These calculated values have been blurred a little, so none is exact.

In approximate HSE06 hybrid DFT, the association energy (energy released on pairing) for Fermi level at the host's own trapped hole's level associated with the Si(Hf)–Sr(Hf) center in HfZrO4 (hafnium zirconate) (Pc, an ordered alloy) (remark: the host may rearrange around Si_Hf–Sr_Hf(0); the host may rearrange around Sr_Hf(+2)) is 0.53 eV.
Method: approximate HSE06 hybrid DFT; property: association energy (energy released on pairing) for (P(Ge)-P(Ge)) (q = 0) formed from P(Ge) (q = +1) + P(Ge) (q = +1) + 2 e⁻; structure: P on Ge's site next to P on Ge's site in zinc-blende SiGe (F-43m, an ordered alloy) (remark: P_Ge–P_Ge(0) can rearrange into a lower defect; P_Ge–P_Ge can rearrange into a lower defect); value: about 0.15 eV.
Note that the approximate HSE06 hybrid DFT association energy (energy released on pairing) for (Be(Al)-Zr(Al)) (q = +1) formed from Be(Al) (q = 0) + Zr(Al) (q = +1) for the Be(Al)–Zr(Al) center in AlN (aluminium nitride) is 0.15 eV.
For the S(O)–S(O) center in baddeleyite-type hafnium dioxide (remark: S_O–S_O(+6) may not be converged; the host may rearrange around S_O–S_O(+6); a level of S_O–S_O may be missing), approximate PBE0 gives the association energy (energy released on pairing) for (S(O)-S(O)) (q = +6) formed from S(O) (q = +2) + S(O) (q = +4) as 0.46 eV.
Here the association energy (energy released on pairing) for (Al(Zr)-F(O)) (q = 0) formed from Al(Zr) (q = -1) + F(O) (q = +1) for the Al(Zr)–F(O) center in baddeleyite (zirconium oxide) is given by approximate PBE0 as 0.6 eV.
The approximate HSE06 hybrid DFT prediction for the association energy (energy released on pairing) for n-type limit, E_F = E_c of the Si(La)–Y(La) center in hexagonal lanthanum(III) oxide (remark: Si_La–Y_La(-1) has rearranged away from the named sites; the host may rearrange around Si_La–Y_La(-1); a level of Y_La(-1) may be missing) is 0.28 eV.
